Please note that all values here are machine-learned estimates of the indicated method's results, not actual calculations or measurements. Some random noise has been added.

The value we adopt for the ML-HSE06 neutral-pair binding energy (positive when the pair is more stable than its separate neutral parts) of B substituting for Mo with the Bi_Mo substitutional defect as its nearest neighbour in monolayer MoSe2 is about 1.72 eV.
We consider Si on the Ce sublattice as a nearest neighbour of a single W interstitial in CeO2, for which the ML-HSE06 neutral-pair binding energy (positive when the pair is more stable than its separate neutral parts) is 3.2 eV.
When a single Co interstitial immediately neighbouring Se at a site normally held by O in θ-Al2O3 is treated with ML-HSE06, the defect-pair binding energy (all species neutral, positive for attraction) is about 0.6 eV.
What does ML-HSE06 give for the binding energy of a single H interstitial next to the Bi_Al substitutional defect in θ-Al2O3 (remark: all defects neutral)? 1.5 eV.
Property: neutral-state binding energy; system: the Nb interstitial with Fe at an interstitial site as its nearest neighbour in tetragonal SrTiO3; ML-HSE06 value: 1.13 eV.
The entry for a complex of Hf at an interstitial site and the S-on-P substitution at nearest-neighbour separation in zinc-blende GaP records the ML-HSE06 binding energy (energy released when two neutral defects form a neutral pair) as 0.09 eV.
For a pair of adjacent defects in SiO2 comprising one Pt atom in an interstitial position and vanadium at an interstitial site, we find the ML-HSE06 neutral complex binding energy to be 1.6 eV.
In ML-HSE06, the association energy (energy released on pairing, with all species neutral) associated with a complex of the C interstitial and a single F atom replacing O at nearest-neighbour separation in α-Al2O3 is 2.9 eV.
Property: pairwise binding energy; system: a pair of adjacent defects in zinc-blende BAs comprising the Te_As substitutional defect and one Mo atom in place of a host B atom (remark: all defects neutral); ML-HSE06 value: about 2.0 eV.
Using ML-HSE06, we find that the pair dissociation energy (energy needed to split the neutral pair into isolated neutral defects) for H occupying one O site directly beside the Mo_i defect in ZrO2 (P21/c) is about 2.8 eV.
Checked the ML-HSE06 defect-pair binding energy (all species neutral, positive for attraction) for Al on the Sn sublattice as a nearest neighbour of an extra Au atom between lattice sites in SnO and got about 1.22 eV.
Using ML-HSE06, we find that the binding energy (neutral pair relative to its separate neutral parts, positive if bound) for substitutional F on the As site and Pd at an interstitial site in adjacent positions in the BAs (F-43m) lattice is 3.38 eV.
The entry for an extra Hf atom between lattice sites adjacent to interstitial Cl in fluorite CaF2 records the ML-HSE06 pair dissociation energy (energy needed to split the neutral pair into isolated neutral defects) as 8.25 eV.
ML-HSE06 | the first-neighbour pair formed by Mn at an interstitial site and the Co-on-Cd substitution in zinc-blende CdTe (remark: all defects neutral) | binding energy | 2.1 eV
We consider the S_O substitutional defect immediately neighbouring the Ti_Zr substitutional defect in ZrO2, for which the ML-HSE06 binding energy (neutral pair relative to its separate neutral parts, positive if bound) is 1.3 eV.
